{"compound": "La6Zn4Sn5IrPd2", "space_group": "P1, triclinic", "method": "ML-DFT-r2SCAN", "single-crystal elastic constant C33 [GPa]": 109}